Surrogate-model predictions

S on C's site next to Sc on C's site in 4H-SiC (space group P63mc) was studied in ML-predicted HSE06 hybrid DFT, where its pair binding energy for neutral pair from neutral constituents (positive if bound) equals 1.83 eV.
Within estimated HSE06 hybrid DFT, B on N's site next to Sc on B's site in h-BN (space group P63/mmc) is found to have a pair binding energy for $\mathrm{B_{N}}$ (q = 0) + $\mathrm{Sc_{B}}$ (q = 0) ⇌ ($\mathrm{B_{N}}$–$\mathrm{Sc_{B}}$) (q = 0) (positive if bound) of 0.59 eV.
A pair made of a substitutional tellurium atom and nickel in an interstitial position in Ge was studied in ML-HSE06 hybrid DFT, where its pair binding energy for $\mathrm{Te_{Ge}}$ (q = +2) + $\mathrm{Ni_{i}}$ (q = 0) + e⁻ ⇌ ($\mathrm{Te_{Ge}}$–$\mathrm{Ni_{i}}$) (q = +1) (positive if bound) equals -0.01 eV.
A pair made of rhenium replacing gallium and yttrium replacing gallium in GaN was studied in surrogate HSE06 hybrid DFT, where its pair binding energy for E$_{F}$ = E$_{v}$ + E$_{g}$/2 (positive if bound) equals 0.2 eV.